Estimates for ideal, clean interfaces

At the surrogate r²SCAN+rVV10 level, P21/m NbSe3(10-1) on P63/mmc NiAs(10-10) shows a work per unit area to separate the interface into two free surfaces of 0.4 J m-2.
According to surrogate r²SCAN+rVV10, P4/mmm FePd(101) on F-43m NiMnSb(110) has a work per unit area to separate the interface into two free surfaces of 2.82 J m-2.
According to surrogate r²SCAN+rVV10, CuAlS2(110) covered by NdSb(100) (remark: this method failed a lab check: work of separation) has a work per unit area to separate the interface into two free surfaces of 0.69 J m-2.
According to surrogate r²SCAN+rVV10, CuGaS2(110) covered by RbTbSe2(10-14) has a work per unit area to separate the interface into two free surfaces of 0.46 J m-2.
According to surrogate r²SCAN+rVV10, Cu2O(111) covered by SnSb2Te4(0001) has a work per unit area to separate the interface into two free surfaces of 0.81 J m-2.
At the surrogate r²SCAN+rVV10 level, Ru(0001) covered by HgIn(11-20) shows a work per unit area to separate the interface into two free surfaces of 2.59 J m-2.
At the surrogate r²SCAN+rVV10 level, ScB2(10-11) covered by V3Si(110) shows a work per unit area to separate the interface into two free surfaces of 3.85 J m-2.
At the surrogate r²SCAN+rVV10 level, Ag(001) on CaZrO3(001) (orthorhombic perovskite structure) (remark: this method failed a lab check: a work of adhesion's change between two substrates) shows a reversible work per unit area to separate the interface into two free surfaces of 0.78 J m-2.